Learned estimates of DFT results

crystal, symmetry, theory, interband contribution to ε_2 at 1.25 eV
AgTiS2, R-3m, ML-DFT (r2SCAN), 8